Estimated by a model fitted to DFT

- RbLuSe₂(101̄4) on top of InP(110): ML-predicted r2SCAN+rVV10 work of separation 0.7 J/m2
- P-3m1 SrMg2N2(10-11) on P-3m1 CaZn2P2(0001): ML-predicted r2SCAN+rVV10 work of separation 0.9 J/m2
- Y₂C₃(100) on top of CuAl(001): ML-predicted r2SCAN+rVV10 work of separation 2.7 J/m2
- YSb(100) on top of LiPb(101̄1): ML-predicted r2SCAN+rVV10 work of separation 0.8 J/m2
- hexagonal Co(101̄1) on top of TiSi(001): ML-predicted r2SCAN+rVV10 work of separation 3.7 J/m2
- Ta₂Si(101) on top of Ag₂ZnSnS₄(110): ML-predicted r2SCAN+rVV10 (remark: this method failed a lab check: work of separation) work of separation 2.5 J/m2
- I-42m Cu2CdGeSe4(001) on Pnma LaAsTe(001): ML-predicted r2SCAN+rVV10 work of separation 0.7 J/m2
- Fd-3m YRh2(100) on P6/mmm YSi2(10-10): ML-predicted r2SCAN+rVV10 work of separation 3.7 J/m2
- IrGe₄(101̄0) on top of Ti₂AlN(0001): ML-predicted r2SCAN+rVV10 work of separation 4 J/m2
- Mo₅Si₃(110) on top of IrAs₃(110): ML-predicted r2SCAN+rVV10 (remark: this method failed a lab check: work of separation) work of separation 3.1 J/m2
- CuInSe₂(110) on top of ZrOS(110): ML-predicted r2SCAN+rVV10 work of separation 1.1 J/m2
- TaSi₂(101̄0) on top of Pt(110): ML-predicted r2SCAN+rVV10 work of separation 5.6 J/m2